| Crystal | Symmetry | Method | Remark | E_vac − E_VBM [eV] |
|---|---|---|---|---|
| monoclinic thulium aluminum tantalum oxide Tm3AlTa12O36 (010) surface | Cm | ML-r2SCAN | 4f levels left out | 7.12 |